Surrogate-model predictions

bixbyite Y2O3, Sn on Y's site next to Ta on Y's site
functional: surrogate HSE06
remark: shallow levels aren't counted
0/-1 level relative to the VBM: 4.89 eV

cubic GaP, Sr occupying one Ga site and C on the Ga sublattice side by side
functional: ML-HSE06
remark: shallow levels aren't counted
-1/-2 charge-state transition energy above the VBM: 2.01 eV